{"compound": "USrSSe", "space_group": "R3m", "method": "ML-r2SCAN+rVV10", "interband contribution to ε2 at 5 eV": 5.01}
{"compound": "Zn2AuAg3", "space_group": "P4/mmm", "method": "ML-r2SCAN", "interband contribution to ε2 at 0.75 eV": 32.0}
{"compound": "cobalt(0001) on magnesium oxide (110) (rock salt type)", "method": "ML-r2SCAN+rVV10", "remark": "this method failed a lab check", "contact angle θ [degrees]": 102}
{"compound": "V6NiB6PdW", "space_group": "P1", "method": "ML-r2SCAN", "interband contribution to ε2 at 0.75 eV": 61}
{"compound": "Mo3V5", "space_group": "I4/mcm", "system": "neutral missing vanadium atom (Va_V), V-rich", "method": "ML-r2SCAN", "formation energy of the unrelaxed defect [eV]": 3.12}
{"compound": "tetragonal cobalt(II) fluoride (100) with a silica(001) (I-42d) overlayer", "method": "ML-r2SCAN+rVV10 with HSE06 band edges", "electron barrier from CoF2 into SiO2 [eV]": 1.02}
{"compound": "GaNbO4", "space_group": "P2/c", "system": "interstitial Nb, in the growth that favours it most", "method": "ML-r2SCAN with HSE06 band edges", "remark": "further charges may be stable", "defect formation energy at the valence band maximum (q = -1) [eV]": 7.94}
{"compound": "As3C12S7N8Cl7", "space_group": "P3m1", "method": "ML-r2SCAN+rVV10", "vibrational free energy at 600 K [meV/atom]": -38}
{"compound": "ruthenium(0001) on zinc aluminate (001) (spinel type)", "method": "ML-r2SCAN+rVV10", "metal–substrate distance [Å]": 2.18}
{"compound": "PdAgCa2Sb2", "space_group": "P-6m2", "method": "ML-HSE06", "predicted band gap with SOC [eV]": 0.00}
{"compound": "MgNb6Cu2O18", "space_group": "P-4m2", "method": "ML-HSE06", "normal-incidence reflectance below the band gap": 0.148}
{"compound": "Y6Sc12Ag5Sb3Au10", "space_group": "R32", "method": "ML-r2SCAN", "SOC-corrected formation energy [eV/atom]": -0.77}
{"compound": "Ba2Mg2Ga2TeO10", "space_group": "P-1", "method": "ML-r2SCAN + spin-orbit coupling", "conduction-band spin splitting Δc [meV]": 0.0}
{"compound": "LaAl3(BO3)4", "space_group": "R32", "system": "at 300 K", "method": "ML-r2SCAN", "coherence contribution to lattice thermal conductivity in percent": 5.8}
{"compound": "WTaB", "space_group": "Ima2", "method": "ML-r2SCAN", "electronic DOS at the Fermi energy [per eV per atom]": 0.294}
{"compound": "RbFrSeCl6", "space_group": "Pmmm", "method": "ML-r2SCAN+rVV10 shifted to the HSE06 gap", "refractive index at 589 nm for light polarized along c": 2.12}